Output of a DFT surrogate for known or invented materials

Compound; Symmetry; Functional; Plasma frequency [eV]
Ag9Ca3In2; Immm; ML-DFT-r2SCAN; 4.66